orthorhombic Cs₂CdSnTe₄ (Fddd, #70) was studied in ML-r2SCAN+rVV10, where its shear modulus G equals 5.7 GPa.
orthorhombic Mn₂NbSbP₈O₂₆ (P2₁2₁2₁, #19) was studied in ML-r2SCAN+U, where its shear modulus G equals 34.9 GPa.
kosmochlor (NaCrSi₂O₆) was studied in ML-r2SCAN+U, where its shear modulus G equals 81 GPa.
Within ML-r²SCAN, orthorhombic Hf₃CoN (Cmcm, #63) is found to have a shear modulus G of 107 GPa.
Li2CaLuMgAlN4 (P21/c) was studied in ML-r²SCAN, where its shear modulus G equals 102 GPa.
orthorhombic Y₂NiRh₂ (Cmce, #64) was studied in ML-r²SCAN, where its shear modulus G equals 33.0 GPa.
tetragonal LaYAu (P4/nmm, #129) was studied in ML-r²SCAN, where its shear modulus G equals 17.1 GPa.
tetragonal TiPd₄Au₃ (I4/mmm, #139) was studied in ML-r²SCAN, where its shear modulus G equals 54 GPa.
Within ML-GGA-PBEsol, TcRuAl (I4mm) is found to have a shear modulus G of 127 GPa.
Within ML-r2SCAN+U, monoclinic Sr₅Zn₂Fe₄W₄O₂₃ (C2/m, #12) is found to have a shear modulus G of 59 GPa.
ThAlS (P4/nmm) was studied in ML-r²SCAN, where its shear modulus G equals 44.8 GPa.
AlI·2H2O (P21/c) was studied in ML-r2SCAN+rVV10, where its shear modulus G equals 8.4 GPa.